Machine-learning estimates, not calculations

Q: What does ML-estimated HSE06 give for the nearest-neighbour pair of the Cu_i defect and Cl at an interstitial site in diamond?
A: The reaction energy gain for Cl_i(0) + Cu_i(0) → Cl_i–Cu_i(0) is 2.4 eV.

Task: estimate the surrogate HSE06 result for one I atom in place of a host O atom and Sn on the Si sublattice side by side in α-quartz SiO2.
Answer: fixed-charge binding energy (q = +2) 0.88 eV

Q: What does ML-r2SCAN give for Mn on Hf moving with a neighbouring V_Hf, q = -3 in HfO2 (monoclinic)?
A: The migration barrier is 2.98 eV.

Task: estimate the ML-HSE06 result for the P-on-Hf substitution and an interstitial N atom on neighbouring sites in Hf0.5Zr0.5O2 in hafnia's polar orthorhombic form, with Hf and Zr in alternate (001) planes.
Answer: binding energy (Fermi level at mid-gap) 1.34 eV

Task: estimate the surrogate HSE06 result for Cd interstitial in charge state +2 in α-Al2O3.
Answer: migration enthalpy 2.12 eV

Task: estimate the ML-predicted HSE06 result for the Mn_i defect and the Mn-on-Ga substitution side by side in alpha-GaN (remark: shallow levels aren't counted).
Answer: location of ε(+2/+1) above the valence band edge 0.96 eV

Q: What does ML-HSE06 give for the Mo_Ce-Na_i pair in ceria (CeO2) (space group Fm-3m) (remark: shallow levels aren't counted)?
A: The transition level above valence band (+2/+1) is 2.7 eV.

Task: estimate the ML-HSE06 result for a complex of substitutional Ag on the Si site and Co at an interstitial site at nearest-neighbour separation in diamond cubic Si (space group Fd-3m).
Answer: defect-pair binding energy for Ag_Si(-1) + Co_i(+1) → Ag_Si–Co_i(0) 1.1 eV

Q: What does surrogate HSE06 give for the nearest-neighbour configuration of Co at an interstitial site and a single Al atom replacing Ga in zinc-blende GaAs?
A: The complex binding energy for total charge +1 is 0.03 eV.

Q: What does ML-predicted r2SCAN give for interstitial selenium diffusion in ZrO2 (space group P21/c) (monoclinic, charge +2)?
A: The migration barrier is 2.58 eV.

Q: What does estimated HSE06 give for Ti on the Si site beside As at a N site in sinoite (Si2N2O)?
A: The binding energy (positive if they attract) (As_N(+1) + Ti_Si(0) → As_N–Ti_Si(+1)) is 0.49 eV.

Task: estimate the ML-HSE06 result for the 1NN complex of one Se atom in place of a host Si atom with C substituting for Si in 4H-SiC (remark: shallow levels aren't counted).
Answer: position of the +2/+1 level above the VBM 1.66 eV

Task: estimate the surrogate HSE06 result for the nearest-neighbour pair of a single Hf atom replacing Mg and Y occupying one Mg site in rock-salt MgO.
Answer: binding energy (positive if they attract) (Hf_Mg(+2) + Y_Mg(+1) → Hf_Mg–Y_Mg(+3)) -0.86 eV

Task: estimate the ML-HSE06 result for Y on the In site paired with a F interstitial in bixbyite In2O3.
Answer: binding energy (positive if they attract) (Fermi level at mid-gap) 0.5 eV

Task: estimate the estimated r2SCAN result for the -3 state of N on interstitial sites in GeO2 (α-quartz).
Answer: long-range migration barrier 1.44 eV

Task: estimate the ML-predicted HSE06 result for a complex of Zn occupying one Al site and one Ba atom in place of a host Al atom at nearest-neighbour separation in 2H-AlN.
Answer: binding energy, neutral complex from neutral partners 1.02 eV